These notes report only estimates from a machine-learned model of what the named methods would give, not calculations or measurements. Some random noise has been added.

ML-estimated HSE06 | SiGe containing the Ta-on-Ge substitution and one Na atom in an interstitial position as nearest neighbours | binding energy (separated minus paired, all defects neutral) | 0.55 eV
We consider an extra Li atom between lattice sites directly beside the Cr_i defect in silicon (remark: all defects neutral), for which the ML-estimated HSE06 defect-defect binding energy is 1.0 eV.
In this work, the interstitial-to-cluster binding energy for a single Zr interstitial held at a monovacancy with one As substituted in its first shell in Ge (remark: all defects neutral) at the ML-estimated HSE06 level is 2.9 eV.
For a single W atom replacing Ge adjacent to one N atom in place of a host Ge atom in SiGe, we find the ML-estimated HSE06 binding energy (cost of moving the two defects far apart, all species neutral) to be 1.50 eV.
Result for a complex of the Co_Si substitutional defect and Y at a site normally held by Si at nearest-neighbour separation in Si, ML-estimated HSE06 level, pair stabilization energy (energy saved by combining two neutral defects into a neutral complex): 2.01 eV.
Using ML-estimated HSE06, we find that the pairing energy (isolated neutral defects minus neutral pair, positive if bound) for a pair of adjacent defects in SiGe (F-43m) comprising the Zr interstitial and As occupying one Ge site is 0.4 eV.
The ML-estimated HSE06 interstitial-to-cluster binding energy for an extra Nb atom between lattice sites bound to a monovacancy with two Mg substituted in its first shell in germanium (remark: all defects neutral) is 2.10 eV.
When Mo on a host lattice site and a substitutional Ge atom side by side in silicon (remark: all defects neutral) is treated with ML-estimated HSE06, the pairwise binding energy is 0.14 eV.
ML-estimated HSE06 predicts the neutral-interstitial binding energy for one Hf atom in an interstitial position trapped by a monovacancy with one Te substituted in its first shell in germanium to be 3.2 eV.
[ML-estimated HSE06] The pair dissociation energy (energy needed to split the neutral pair into isolated neutral defects) for the Cd_Ge substitutional defect and one W atom in place of a host Si atom in adjacent positions in the SiGe, ordered as zinc blende (the real alloy is random) lattice is about 0.0 eV.
At the ML-estimated HSE06 level, the binding energy (cost of moving the two defects far apart, all species neutral) for C at a site normally held by Ge with one Ta atom in place of a host Ge atom as its nearest neighbour in Ge is 1.3 eV.
ML-estimated HSE06 predicts the interstitial trapping energy (energy before capture minus energy after, neutral charge states throughout) for a dopant-vacancy complex of composition Be2V in germanium with the Li_i defect attached to be 1.71 eV.
The entry for the Ru-on-Ge substitution and the B_i defect side by side in germanium records the ML-estimated HSE06 association energy (energy released on pairing, with all species neutral) as 2.3 eV.
Note on an interstitial Hf atom immediately neighbouring the Cu_i defect in Si (Fd-3m) (remark: all defects neutral): pair binding energy with ML-estimated HSE06 is about 0.99 eV.
